Values estimated by a neural network for materials that may not exist

ML-DFT-r2SCAN run on MgCdS2 [P3m1], (11-20) surface, from the bulk band edges finished: E_vac − E_VBM = 6.39 eV
ML-DFT-r2SCAN run on MgZn₂C₂O₇ [Cmcm], (110)-oriented surface, from the bulk band edges finished: E_vac − E_VBM = 7.11 eV
ML-DFT-HSE06 run on Cs3AlP2 [Ibam], (110) surface, from the bulk band edges finished: E_vac − E_VBM = 1.72 eV
ML-DFT-HSE06 run on KBaBiWO₆ [F4̄3m], (110)-oriented surface, from the bulk band edges finished: E_vac − E_VBM = 5.79 eV
ML-DFT-r2SCAN run on Zn2GeSiN4 [P21], (001) surface, from the bulk band edges finished: E_vac − E_VBM = 6.47 eV
ML-DFT-HSE06 run on Ca6Lu2Mo3O18 [R-3m], (0001) surface, from the bulk band edges finished: E_vac − E_VBM = 6.65 eV
ML-DFT-HSE06 run on Rb₂Sn₂(NH₃) [P2₁/c], (001)-oriented surface, from the bulk band edges finished: E_vac − E_VBM = 3.29 eV
ML-DFT-HSE06 run on CrGaReTcF14 [R-3], (10-11) surface, from the bulk band edges finished: E_vac − E_VBM = 8.83 eV
ML-DFT-r2SCAN run on barium metatantalate [Pmma], (210)-oriented surface, from the bulk band edges finished: E_vac − E_VBM = 6.39 eV
ML-DFT-r2SCAN run on BaIn₂O₄ [P2₁/c], (211̄)-oriented surface, from the bulk band edges finished: E_vac − E_VBM = 5.54 eV
ML-DFT-r2SCAN run on AgCoSeS [Cc], (110)-oriented surface, from the bulk band edges finished: E_vac − E_VBM = 5.66 eV
ML-DFT-r2SCAN run on Cu₂ZnTeO₆ [Fm3̄m], (221)-oriented surface, from the bulk band edges finished: E_vac − E_VBM = 6.57 eV